crystal	symmetry	method	remark	result
ZnHfWO6	R3	ML-r2SCAN+U	-	formation energy per atom -2.62 eV/atom
BaHf₀.₂₅Zr₀.₇₅O₃/Pb₀.₅Sr₀.₅HfO₃, (001) orientation, at the in-plane lattice constant of Sr₀.₅Pb₀.₅Zr₀.₇₅Sn₀.₂₅O₃	-	an ML model of a dielectric-dependent hybrid + spin-orbit coupling	this method failed a lab check	conduction band step from the first layer to the second layer 0.04 eV
Cu₃PSe₃O	Cm, no. 8	ML-DFT (r2SCAN)	-	modulus of elasticity in shear 23.9 GPa
La2Pt4AgSb3	P-4m2	ML-DFT (r2SCAN)	-	formation energy per atom -0.90 eV/atom